Surrogate-model predictions

Task: estimate the ML-HSE06 result for F occupying one O site and the Co interstitial side by side in o-HfO2 (space group Pca21) (remark: shallow levels aren't counted).
Answer: E(0/-2) − E_VBM 5.3 eV

Task: estimate the surrogate HSE06 result for the Ge_C-Pt_C complex in beta-SiC (remark: shallow levels aren't counted).
Answer: thermodynamic charge transition level (+4/+2) from the valence band 0.07 eV